Estimates, from a fitted model

# ML-estimated modulus of rigidity [GPa]; ML-estimated CTE [×10⁻⁶ K⁻¹]
Ca₃FeSiCrO₉ is 51 8.2
Hg₂Tl₃Na₁₅O₁₄ is 26.9 23.0
Zr₅HfSi₆ is 100 8.7
Mg4C is 31.8 17.2
Ca₆As is 10.6 23.7
Rb₀.₉₆Cs₀.₀₄F is 12.7 30.6
Fe₂₁C₁₀ is 95 9.5
Al₂SrGd₂S₇ is 30.0 12.1
K₂C is 5.6 33.3
PtC₂ is 100 7.9
LuSbO4 is 72 7.1
Sn₉ScN₁₃ is 102 7.0
Te2Sn (space group Fm-3m) is 13.0 16.3
cubic RhMoTi (space group Im3̄m, No. 229) is 76 8.7
Mg₁.₈Zn₀.₂Si₀.₄₉Sn₀.₅Bi₀.₀₁ is 38.3 14.7
Co₀.₉₇Cu₀.₀₃ is 78 13.2
Cu₃YSr₂O₇ is 67 14.3
SiGeN2O is 78 3.3
Sc₂Y is 28.3 10.1
Nd₂Ni₀.₁Zn₀.₉Al₂O₇ is 95 9.2
Zr₂.₅₅Hf₀.₄₅GeC₂ is 118 7.4
Mn0.7GePd1.3 is 33.2 14.8
Ba0.92Ni4Sn7.8Sb4.2 is 41.7 14.0
Sc₀.₄Lu₁.₆Be₂GeO₇ is 82 6.4
ZrGd₂Li₂O₆ is 70 12.0
Mg₀.₉Pd₀.₁O₂H₂ is 36.3 15.9
hexagonal Sr₀.₂Pr₀.₈ (space group P6₃/mmc, No. 194) is 12.8 14.7
Mn₀.₀₂₆₇Al₀.₈₆₃₃B₂ is 120 10.3
Cr₂TaSbO₈ is 115 4.5
cubic Mg₂Sn₀.₈Si₀.₂ (space group Fm3̄m, No. 225) is 35.6 15.7
FeF1.25Cl0.75 is 24.1 14.1
Zn₃PrAs₃ is 37.6 12.5